Estimates for ideal, clean interfaces

We ran ML-r²SCAN+rVV10 on P63/mmc Ti(0001) on I41/amd TiO2(101) (remark: this method failed a lab check: work of separation) and found that its separation work is 3.31 J/m^2.

We ran ML-r²SCAN+rVV10 on ZrIr3(100) on ScSe(100) and found that its separation work is 3.25 J/m^2.

We ran ML-r²SCAN+rVV10 on Pt2Ge3(100) on AlN(0001)A (remark: this method failed a lab check: work of separation) and found that its separation work is 2.83 J/m^2.

When Pm-3m CoAl(110) on P4/mmm FePd(101) is calculated with ML-r²SCAN+rVV10, the separation work is 4.06 J/m^2.